Machine-learning estimates, not calculations

Task: estimate the ML-predicted HSE06 result for Bi on Si's site next to Ti on Si's site in 4H-SiC (P63mc) (remark: shallow levels aren't counted).
Answer: ε(+1/-1) referenced to the valence band edge 2.33 eV

Task: estimate the ML-predicted HSE06 result for a nearest-neighbor pair of a hydrogen atom at an interstitial site and niobium in place of one hafnium atom in polar orthorhombic HfO2 (remark: shallow levels aren't counted).
Answer: ε(0/-1) above the valence band maximum 4.13 eV

Q: What does ML-r2SCAN give for the Ti_Zr-V_Zr pair in the -4 charge state in ZrO2 (P42/nmc) (tetragonal)?
A: The long-range migration barrier is 2.89 eV.

Q: What does ML-HSE06 give for interstitial H next to interstitial K in Si-I?
A: The fixed-charge binding energy (q = 0) is 0.97 eV.